Compound; Method; Remark; n-type barrier height [eV]
ZrMo2(111)/MgNb2O6(010); ML-r²SCAN+rVV10 with HSE06 band edges; this method failed a lab check; 0.77
Ba2Nb5O9(001)/cubic C(100), lattice match 4; ML-r²SCAN+rVV10 with HSE06 band edges; this method failed a lab check; 4.25
FeNi3(111)/cubic SrZrO3(100); ML-r²SCAN+rVV10 with HSE06 band edges; this method failed a lab check; 1.92
LaMg3(100)/YPtSb(100); ML-r²SCAN+rVV10 with HSE06 band edges; this method failed a lab check; 0.63
NiSb(0001)/AlAs(110); ML-r²SCAN+rVV10 with HSE06 band edges; this method failed a lab check; 1.01
hexagonal Co(10-10)/Si2N2O(110), lattice match 4; ML-r²SCAN+rVV10 with HSE06 band edges; this method failed a lab check; 4.00
Ti5Si3(0001)/Bi2Se3(0001); ML-r²SCAN+rVV10 with HSE06 band edges; this method failed a lab check; -0.55
TaO2(100)/SiO2(101) (I-42d); ML-r²SCAN+rVV10 with HSE06 band edges; this method failed a lab check; 2.85
IrO2(110)/GeS(100); ML-r²SCAN+rVV10 with HSE06 band edges; this method failed a lab check; 1.03
Ti5Si4(001)/BiI3(0001); ML-r²SCAN+rVV10 with HSE06 band edges; this method failed a lab check; 0.11
R-3m Pt3Te4(0001) on Fm-3m BaO(100); ML-r²SCAN+rVV10 with HSE06 band edges; this method failed a lab check; 2.42
Zr2InN(0001)/SnO2(110); ML-r²SCAN+rVV10 with HSE06 band edges; this method failed a lab check; -0.62
MnIr(101)/InN(11-20); ML-r²SCAN+rVV10 with HSE06 band edges; this method failed a lab check; -0.73
TaAs2(100)/FeP2(101); ML-r²SCAN+rVV10 with HSE06 band edges; this method failed a lab check; 0.67
R-3m Bi4Se3(0001) on P42/nmc HgI2(001); ML-r²SCAN+rVV10 with HSE06 band edges; this method failed a lab check; 0.10
ScPt(110)/NdAlO3(10-14); ML-r²SCAN+rVV10 with HSE06 band edges; "this method failed a lab check; 4f levels left out"; 1.45
TiSi2(010) (Fddd)/BaB2Se6(001), lattice match 2; ML-r²SCAN+rVV10 with HSE06 band edges; this method failed a lab check; 1.20
Os(10-11)/CaO2(001); ML-r²SCAN+rVV10 with HSE06 band edges; this method failed a lab check; 4.08
Fm-3m NbC(100) on Pm-3m BaSnO3(100); ML-r²SCAN+rVV10 with HSE06 band edges; this method failed a lab check; -0.49
MnAs(10-11)/Sb2S2Se(0001) (R-3m); ML-r²SCAN+rVV10 with HSE06 band edges; this method failed a lab check; -0.20
I4/mcm Ir3Si(001) on P63/mmc GaS(0001); ML-r²SCAN+rVV10 with HSE06 band edges; this method failed a lab check; 0.73
Cmcm NbB(010) on Pnna GeAsSe(001); ML-r²SCAN+rVV10 with HSE06 band edges; this method failed a lab check; 1.23
P6/mmm LaZn5(0001) on Pmc21 AlGaN2(010) [wurtzite (10-10)]; ML-r²SCAN+rVV10 with HSE06 band edges; this method failed a lab check; 2.02
Pa-3 PdAs2(100) on I41/a CaWO4(101); ML-r²SCAN+rVV10 with HSE06 band edges; this method failed a lab check; 2.79